We used a machine-learned model to estimate what the named method would give for every value below; these are not calculations or measurements. Some random noise has been added.

The value we adopt for the ML-estimated r2SCAN+rVV10 work of separation (relaxed, with the impurity staying on whichever surface gives the lower energy) of the Pb (111)/Al-ended 211 MAX-structured Ti₂AlC (0001) junction incorporating 5.5 atoms/nm² of H (remark: this method has passed no lab check, and failed one on pairs that react) is 1.1 J/m².
We consider Mo on Ge's site next to P on Ge's site in diamond-cubic Ge (Fd-3m), for which the ML-estimated hybrid DFT (HSE06) E$_{b}$ for neutral pair from neutral constituents (> 0 is attractive) is 1.90 eV.
Going by ML-estimated hybrid DFT (HSE06), the binding energy of the complex (neutral pair from neutral constituents, positive means attraction) for a defect pair of tin replacing silicon and magnesium replacing germanium in zinc-blende SiGe (ordered alloy) should be about 0.5 eV.
In this work, the interfacial work of separation (both surfaces relaxed, impurity retained by the one that binds it more strongly) for an interface holding C at a dose of 5.0e14 cm^-2 between Ca (111) and rock salt-structured TiN (110) (remark: not checked against measurements) at the ML-estimated DFT (r2SCAN) level is 2.4 J/m².
For an interface holding 6.9e14 atoms/cm² of Cr between Tl (0001) and rutile-structured MgF₂ (101) (remark: not checked against measurements), the ML-estimated DFT (r2SCAN) relaxed adhesion energy (work per area to split the interface, minimized over which surface keeps the impurity) is 0.3 J/m².
Applied to a layer of Os (0001) on a substrate of B-ended aluminium diboride-structured ScB₂ (0001) with an amount of F equivalent to 0.44 ML sandwiched between them (remark: this method has passed no lab check, and failed one on pairs that react), ML-estimated r2SCAN+rVV10 gives the relaxed work of adhesion as about 1.6 J/m².
For an interface between a-Al₂Ti₂O₇ and Si (001) containing the Zn_Si substitutional defect (remark: an idealized interface; a learned potential made the glass), the bulk-to-interface segregation energy at the ML-estimated DFT (r2SCAN) level of theory is about 0.5 eV.
As for a vacancy with one Se and two Al on neighbouring lattice sites in diamond cubic Si, the overall cluster binding energy (all species neutral, positive when more stable than the fully separated parts) with ML-estimated hybrid DFT (HSE06) comes out at 5.08 eV.
The short answer is that the ML-estimated hybrid DFT (HSE06) stepwise interstitial binding energy for a single Hf interstitial held at a monovacancy with three Te substituted in its first shell in diamond cubic Si (Fd-3m) (remark: all defects neutral) is 1.6 eV.
Result for La(Si)–F(Si) in zinc-blende SiGe (chemically ordered alloy), ML-estimated hybrid DFT (HSE06) level, pair binding energy (neutral pair from neutral constituents, > 0 is attractive): 2.79 eV.
What does ML-estimated r2SCAN+rVV10 give for the work of adhesion (energy per area to part the interface into relaxed surfaces, leaving the impurity where the energy is lower) of the Bi (0001)/In₂O₃ (110) (bixbyite type) stack with 1.2e15 Si atoms per square centimetre between the layers (remark: this method failed a lab check: a work of adhesion's change between two substrates)? 0.6 J/m².
The ML-estimated hybrid DFT (HSE06) data give the binding energy (isolated defects minus complex) for neutral pair from neutral constituents for a H–Zr defect pair (H_N–Zrᵢ) in wurtzite AlN (P6₃mc) as 2.5 eV.
ML-estimated DFT (r2SCAN) best-site segregation energy for a single Mn interstitial in the interfacial region of ErSi/Si (110) (remark: an idealized interface): -2.1 eV.
[ML-estimated DFT (r2SCAN)] The segregation energy (minimum dopant energy over interface sites minus its energy within the semiconductor) for one N atom in place of a host Si atom sitting between the Sc₂Pt film and the Si (001) surface (remark: an idealized interface) is -3.12 eV.
For the defect-pair binding energy (all species neutral, positive for attraction) of the nearest-neighbour pair of substitutional Ti on the W site and substitutional Cr on the W site in ML WSe₂, ML-estimated hybrid DFT (HSE06) yields 1.0 eV.
For interstitial B next to interstitial Fe in cubic BAs (F-43m), the binding energy Eb for neutral defects (energy cost of separating the pair) expected from ML-estimated hybrid DFT (HSE06) is 1.2 eV.
With ML-estimated DFT (r2SCAN), the dopant segregation energy for a single O interstitial at the interface of Ru₂Si (Co2Si type) on SiGe (110) (remark: an idealized interface) is -0.80 eV.
The ML-estimated DFT (r2SCAN) functional places the interface segregation energy (referenced to the dopant inside the semiconductor, negative if the best interface site attracts it) for interstitial Pt at the interface of In on Si (110) (remark: an idealized interface) at -3.0 eV.
